One calcium and one strontium atom with their lattice sites swapped in tetragonal CaSr$_{2}$GaS$_{4}$F in #140 (charge: 0) was studied in ML-r2SCAN meta-GGA, where its site-exchange energy for two neighboring atoms equals 0.4 eV.